According to ML-r²SCAN, a-HfO$_{2}$ with an In$_{3}$Pt metal gate, with 2 O/nm² at the interface (remark: a learned potential made the glass; this method failed a lab check) has an effective metal work function of 4.57 eV.

At the ML-r²SCAN level, crystalline Zr3ScC4 on amorphous HfO2 (remark: a learned potential made the glass; this method failed a lab check) shows an effective metal work function of 3.49 eV.

At the ML-r²SCAN level, a-SiO$_{2}$ with a crystalline IrMo metal gate (remark: a learned potential made the glass; this method failed a lab check) shows an effective metal work function of 4.61 eV.

At the ML-r²SCAN level, a-ZrO$_{2}$ with a HfPt metal gate, with 7 O/nm² at the interface (remark: a learned potential made the glass; this method failed a lab check) shows an effective metal work function of 3.86 eV.

At the ML-r²SCAN level, a-ZrO$_{2}$ with a crystalline Nb$_{3}$MoN$_{4}$ metal gate (remark: a learned potential made the glass; this method failed a lab check) shows an effective metal work function of 3.66 eV.

According to ML-r²SCAN, a-HfSiO$_{4}$ with a GaTi metal gate (remark: a learned potential made the glass; this method failed a lab check) has an effective metal work function of 4.17 eV.

According to ML-r²SCAN, a-ZrO$_{2}$ with a ZrTc metal gate (remark: a learned potential made the glass; this method failed a lab check) has an effective metal work function of 3.80 eV.

According to ML-r²SCAN, a-Al$_{2}$O$_{3}$ with a crystalline V$_{3}$Mo metal gate, with 4.5 O/nm² at the interface (remark: a learned potential made the glass; this method failed a lab check) has an effective metal work function of 4.11 eV.

At the ML-r²SCAN level, Zr3Mo on amorphous ZrO2 (remark: a learned potential made the glass; this method failed a lab check) shows an effective metal work function of 3.72 eV.

According to ML-r²SCAN, a-ZrO$_{2}$ with a MoSc metal gate, with 7 O/nm² at the interface (remark: a learned potential made the glass; this method failed a lab check) has an effective metal work function of 3.53 eV.

According to ML-r²SCAN, ZrPd on amorphous SiO2 (remark: a learned potential made the glass; this method failed a lab check) has an effective metal work function of 3.89 eV.

According to ML-r²SCAN, crystalline CrWN2 on amorphous HfO2 (remark: a learned potential made the glass; this method failed a lab check) has an effective metal work function of 4.14 eV.

According to ML-r²SCAN, a-HfO$_{2}$ with a crystalline Ta$_{3}$Mo metal gate, with 4.5 O/nm² at the interface (remark: a learned potential made the glass; this method failed a lab check) has an effective metal work function of 3.90 eV.

According to ML-r²SCAN, a-SiO$_{2}$ with an Ag$_{3}$Rh metal gate (remark: a learned potential made the glass; this method failed a lab check) has an effective metal work function of 4.06 eV.

At the ML-r²SCAN level, a-SiO$_{2}$ with a Ni$_{3}$Pt metal gate (remark: a learned potential made the glass; this method failed a lab check) shows an effective metal work function of 4.51 eV.

At the ML-r²SCAN level, a-Al$_{2}$O$_{3}$ with an In$_{3}$Cr metal gate, with 2 O/nm² at the interface (remark: a learned potential made the glass; this method failed a lab check) shows an effective metal work function of 4.39 eV.

According to ML-r²SCAN, a-Al$_{2}$O$_{3}$ with a largely disordered AlBa metal gate, with 7 O/nm² at the interface (remark: a learned potential made the glass; this method failed a lab check) has an effective metal work function of 3.08 eV.

At the ML-r²SCAN level, crystalline Ti3Nb on amorphous HfO2 with 4.5 O/nm² between them (remark: a learned potential made the glass; this method failed a lab check) shows an effective metal work function of 3.67 eV.

At the ML-r²SCAN level, a-SiO$_{2}$ with a GaZn metal gate (remark: a learned potential made the glass; this method failed a lab check) shows an effective metal work function of 4.15 eV.

According to ML-r²SCAN, a-Al$_{2}$O$_{3}$ with a crystalline Ni$_{3}$Ru metal gate, with 7 O/nm² at the interface (remark: a learned potential made the glass; this method failed a lab check) has an effective metal work function of 6.19 eV.

According to ML-r²SCAN, a-ZrO$_{2}$ with a crystalline MoV metal gate (remark: a learned potential made the glass; this method failed a lab check) has an effective metal work function of 3.79 eV.

At the ML-r²SCAN level, a-Al$_{2}$O$_{3}$ with a crystalline WZrC$_{2}$ metal gate (remark: a learned potential made the glass; this method failed a lab check) shows an effective metal work function of 3.86 eV.

At the ML-r²SCAN level, a-Al$_{2}$O$_{3}$ with a crystalline ReZr metal gate (remark: a learned potential made the glass; this method failed a lab check) shows an effective metal work function of 3.65 eV.

At the ML-r²SCAN level, a-SiO$_{2}$ with a MgSc metal gate (remark: a learned potential made the glass; this method failed a lab check) shows an effective metal work function of 3.34 eV.